Approximate values from a learned model for possibly hypothetical materials (not calculations)

Within ML-r²SCAN+rVV10, Ba5Ge3Bi3P5 (space group I-42m, #121) is found to have a plasma energy ħω_p of 2.52 eV. A barium monovacancy in BaAg2Te2 (space group P-1, #2) (in the growth limit that most favours this defect) was studied in ML-r²SCAN+rVV10 with HSE06 band edges (remark: further charges may be stable), where its E_form (E_F at midgap) equals 0.04 eV. Within ML-HSE06, YGaTeO6 (space group P-31c) is found to have an electronic contribution to the dielectric constant of 3.50. Within ML-r2SCAN, crystalline Nb3TaN4 on amorphous HfO2 with 4.5 O/nm² between them (remark: a learned potential made the glass; this method failed a lab check) is found to have an effective work function of 4.76 eV. the Cs2ZnSn(113) surface (space group Cmcm, #63) (from the bulk band edges) was studied in ML-HSE06, where its IP equals 2.30 eV. CdRuAl (space group Pnma, #62) was studied in ML-r2SCAN, where its formation energy equals -0.22 eV/atom. Within ML-r²SCAN with HSE06 band edges, C on P's site in RhP2 (space group P21/c) (remark: further charges may be stable) is found to have an acceptor ionization energy (−/0) of 0.04 eV. Within ML-r²SCAN+U, MnIn(BO3)2 (space group I-43d, #220) is found to have an electron effective mass of 5.0 m0. Within ML-HSE06, a substitutional sulfur impurity at the nitrogen site in CaHfN2 (space group I41/amd, #141) (remark: further charges may be stable) is found to have a (0/+) donor level above the valence band of 1.27 eV. Within ML-r2SCAN, Sc6SiP2Se3 (space group C2/m) is found to have a rigidity modulus of 61 GPa. Within ML-r²SCAN+rVV10, Zr5Al3C(10-10) [P63/mcm]/KNbO3(010) [Amm2] (remark: this method failed a lab check) is found to have a work of interfacial separation of 1.82 J m-2. Cu2SiSe3(010) [Cc] deposited on NaInSe2(10-14) [R-3m] was studied in ML-r²SCAN+rVV10 with HSE06 band edges, where its valence band step from NaInSe2 to Cu2SiSe3 equals 1.24 eV. Within ML-r²SCAN+rVV10 with HSE06 band edges, Ge(100) [Fd-3m] deposited on AlGaN2(010) [Pmc21] [wurtzite (10-10)], fit 2 is found to have a valence band step from AlGaN2 to Ge of 2.60 eV. Within ML-r2SCAN, the (111) surface of strontium zinc oxide (SrZnO2) (space group Cmcm, #63) (from the bulk band edges) is found to have an IP of 4.34 eV. Within ML-r²SCAN+rVV10, amorphous (B2O3)0.307(GeO2)0.458(TiO2)0.235 (remark: a learned potential made the glass) is found to have a formation energy of -2.35 eV/atom. Within ML-r²SCANh, GdY2TlO5 (space group R-3m, #166) (remark: without LO-TO splitting) is found to have a highest-frequency Γ mode without LO–TO splitting of 603 cm-1. Within ML-r2SCAN, a dilute Mo solute in germanium (Ge) (space group P63/mmc, #194) is found to have an impurity solution energy relative to its pure element of 2.00 eV. Pm-3m HoMg(110) on Fm-3m Mg2Sn(110) was studied in ML-r²SCAN+rVV10 with HSE06 band edges (remark: this method failed a lab check; 4f levels left out), where its electron barrier height equals 0.00 eV. A neutral mercury monovacancy in Hg3TeS2 (space group Cc, #9) (Hg-rich) was studied in ML-r²SCAN+rVV10, where its formation enthalpy equals 1.38 eV. Mg and Sn on each other's sites in Ho2MgSn2 (space group P4/mbm, #127) (charge: 0) was studied in ML-r²SCAN+rVV10, where its energy cost of swapping two nearby atoms equals 1.64 eV. Within ML-r²SCAN+rVV10, Zr(10-10) [P63/mmc]/YCu5(10-10) [P6/mmm] (remark: this method failed a lab check) is found to have a work of interfacial separation of 3.44 J m-2. Pm-3m CsCl(110) on F-43m Li2AgSb(110) was studied in ML-r²SCAN+rVV10 with HSE06 band edges, where its valence band step from Li2AgSb to CsCl equals -5.15 eV. a TiS2 contact to monolayer MoSSe (Se side down) was studied in ML-r²SCAN+rVV10, where its unrelaxed work of separation W_sep equals 0.30 J m-2. Within ML-r2SCAN, K2LiAlP2 (space group Cmce, #64) (remark: without LO-TO splitting) is found to have a highest-frequency Γ mode without LO–TO splitting of 439 cm-1. Within an ML model of a dielectric-dependent hybrid + SOC, the interface of LaAl0.25Sc0.75O3 with KTaO3 grown on SrTiO3(001) (remark: this method failed a lab check) is found to have a valence band step from KTaO3 to LaAl0.25Sc0.75O3 of 0.26 eV. A substitutional lithium impurity at the mercury site in AgHg2AlSe4 (space group I-4, #82) was studied in ML-r²SCAN+rVV10 with HSE06 band edges (remark: further charges may be stable), where its acceptor ionization energy (−/0) equals 0.03 eV. In0.5625Al0.0625Ga0.375As/AlAs0.625Sb0.375 on In0.6875Ga0.3125As(001) was studied in ML-HSE06 + SOC (remark: this method failed a lab check), where its conduction band step from In0.5625Al0.0625Ga0.375As to AlAs0.625Sb0.375 equals 0.81 eV. Interstitial F in BaGeF6 (space group R-3m) (in the growth that favours it most) was studied in ML-r²SCAN with HSE06 band edges (remark: further charges may be stable), where its E_form (E_F at midgap) equals 1.51 eV. a Ce(001)/TiO2(101) (rutile structure) stack was studied in ML-r²SCAN+rVV10 with HSE06 band edges, where its electron barrier height equals 0.31 eV. Within ML-HSE06 + SOC, Hg0.3125Cd0.6875S/Si0.59375Ge0.40625 on InP(001) (remark: this method failed a lab check) is found to have a conduction band step from Hg0.3125Cd0.6875S to Si0.59375Ge0.40625 of 0.31 eV. Co(0001) [P63/mmc]/BaSiO3(001) [P212121] was studied in ML-r²SCAN+rVV10 (remark: this method failed a lab check), where its work of interfacial separation equals 0.83 J m-2. Within ML-r²SCAN+rVV10, the MgCd2Sb6(110) surface (space group I4122, #98) is found to have a specific surface energy of 0.49 J m-2.